Surrogate-model predictions

When a film of P6<sub>3</sub>/mmc RhTe(10-10) on Fm-3m Na<sub>2</sub>S(110) is calculated with estimated r2SCAN+rVV10 (remark: this method failed a lab check: work of separation), the work of separation per unit area is 0.36 J/m². We ran estimated r2SCAN+rVV10 on a film of 6H SiC(0001)B on Imma BaPbO<sub>3</sub>(110) and found that its work of separation per unit area is 2.69 J/m². When P4/mmm MnPt(001) on I4/mmm BaO2(001) is calculated with estimated r2SCAN+rVV10 (remark: this method failed a lab check: work of separation), the work of separation per unit area is 3.12 J/m². We ran estimated r2SCAN+rVV10 on a film of P3<sub>1</sub>21 GeO<sub>2</sub>(10-10) on P-3m1 Ba<sub>5</sub>Nb<sub>4</sub>O<sub>15</sub>(0001) and found that its work of separation per unit area is 0.99 J/m². When Fm-3m Rb2Se(110) on P4mm PbTiO3(210) is calculated with estimated r2SCAN+rVV10, the work of separation per unit area is 1.07 J/m². When a film of R-3 MgPdF<sub>6</sub>(01-12) on Cmc2<sub>1</sub> Gd<sub>3</sub>GaO<sub>6</sub>(110) is calculated with estimated r2SCAN+rVV10, the work of separation per unit area is 2.73 J/m². We ran estimated r2SCAN+rVV10 on a film of P4/mmm TiAlN<sub>2</sub>(110) [rock salt (100)] on Fm-3m Li<sub>2</sub>Se(110) (remark: this method failed a lab check: work of separation) and found that its work of separation per unit area is 0.56 J/m². We ran estimated r2SCAN+rVV10 on Cmcm YGe3(010) on Cmce Ba2PdF6(100) (remark: this method failed a lab check: work of separation) and found that its work of separation per unit area is 2.51 J/m². When a film of P2<sub>1</sub>/m Ir<sub>4</sub>Si<sub>5</sub>(001) on C2/c LaNbO<sub>4</sub>(010) is calculated with estimated r2SCAN+rVV10 (remark: this method failed a lab check: work of separation), the work of separation per unit area is 1.41 J/m². We ran estimated r2SCAN+rVV10 on Ce(111) on Y2SiO5(001) (X2 oxyorthosilicate structure) (remark: this method failed a lab check: a work of adhesion's change between two substrates) and found that its interface separation energy is 1.55 J/m². When TiAl(101) on BaF2(110) (fluorite structure) is calculated with estimated r2SCAN+rVV10 (remark: this method failed a lab check: a work of adhesion's change between two substrates), the interface separation energy is 0.63 J/m². We ran estimated r2SCAN+rVV10 on Na(110) in contact with ZnO(10−10) (remark: this method failed a lab check: a work of adhesion's change between two substrates) and found that its interface separation energy is 0.91 J/m². We ran estimated r2SCAN+rVV10 on I4/mcm Co2B(211) on C2/m Nb6C5(11-1) and found that its work of separation per unit area is 3.32 J/m². We ran estimated r2SCAN+rVV10 on a film of Pnma IrGe(011) on Fd-3m LiZn(111) and found that its work of separation per unit area is 2.29 J/m². When P-3m1 Ta2C(0001) on Fm-3m TiC(100) is calculated with estimated r2SCAN+rVV10, the work of separation per unit area is 4.41 J/m². We ran estimated r2SCAN+rVV10 on a film of Im-3m V(100) on Pm-3m YPt<sub>3</sub>(100) and found that its work of separation per unit area is 6.52 J/m². We ran estimated r2SCAN+rVV10 on a film of P4/mmm FePd(101) on C2/c Ta<sub>2</sub>O<sub>5</sub>(110) (remark: this method failed a lab check: work of separation) and found that its work of separation per unit area is 1.25 J/m². We ran estimated r2SCAN+rVV10 on I4/mcm CuAl2(211) on Cmcm SnSe(010) (remark: this method failed a lab check: work of separation) and found that its work of separation per unit area is 0.84 J/m². When a film of Pm-3m YPd<sub>3</sub>(110) on Pna2<sub>1</sub> BiInO<sub>3</sub>(010) is calculated with estimated r2SCAN+rVV10 (remark: this method failed a lab check: work of separation), the work of separation per unit area is 2.52 J/m². When Fm-3m YH2(110) on P6/mmm YSi2(10-10) is calculated with estimated r2SCAN+rVV10, the work of separation per unit area is 1.69 J/m². When Rh(001) in contact with InTaO<sub>4</sub>(010) is calculated with estimated r2SCAN+rVV10 (remark: this method failed a lab check: a work of adhesion's change between two substrates), the interface separation energy is 1.8 J/m². When a film of Pnnm FeP<sub>2</sub>(101) on P-4m2 AlGaAs<sub>2</sub>(001) [zincblende (100)] is calculated with estimated r2SCAN+rVV10, the work of separation per unit area is 1.61 J/m². We ran estimated r2SCAN+rVV10 on Pt<sub>3</sub>Sn(111) in contact with TiN(001) (remark: this method has passed no lab check, and failed one on pairs that react) and found that its interface separation energy is 2.12 J/m². When a film of P-6m2 TaN(10-10) on Fm-3m Rh(110) is calculated with estimated r2SCAN+rVV10, the work of separation per unit area is 2.8 J/m². We ran estimated r2SCAN+rVV10 on a film of P4/nmm ZrS(001) on P6<sub>3</sub>/mmc Ru(0001) and found that its work of separation per unit area is 2.24 J/m². When a film of Cmcm HfSi<sub>2</sub>(001) on I-42m Cu<sub>2</sub>WS<sub>4</sub>(001) is calculated with estimated r2SCAN+rVV10 (remark: this method failed a lab check: work of separation), the work of separation per unit area is 0.54 J/m². When a film of P6<sub>3</sub>/mmc Mg(0001) on R-3m KLaO<sub>2</sub>(0001) is calculated with estimated r2SCAN+rVV10 (remark: this method failed a lab check: work of separation), the work of separation per unit area is 0.25 J/m². We ran estimated r2SCAN+rVV10 on P42/mnm FeGa3(111) on R-3m SmSI(0001) and found that its work of separation per unit area is 0.43 J/m². We ran estimated r2SCAN+rVV10 on a film of I4/mmm Dy<sub>2</sub>O<sub>2</sub>Te(103) on F-43m InP(110) and found that its work of separation per unit area is 0.73 J/m². We ran estimated r2SCAN+rVV10 on a film of P6<sub>3</sub>/mmc Os(0001) on Pm-3m BaSnO<sub>3</sub>(100) (remark: this method failed a lab check: work of separation) and found that its work of separation per unit area is 2.31 J/m². When a film of P6<sub>3</sub>/mcm Mn<sub>5</sub>Ge<sub>3</sub>(10-10) on Pnma Ni<sub>2</sub>Ge(100) is calculated with estimated r2SCAN+rVV10, the work of separation per unit area is 2.62 J/m². We ran estimated r2SCAN+rVV10 on I41/amd Mo2N(001) on P-6m2 NbN(10-10) and found that its work of separation per unit area is 4.12 J/m².